At the ML-r2SCAN+rVV10 level, monoclinic H14N2O6Si10 (C2) shows a mean electron effective mass of 1.64 electron masses.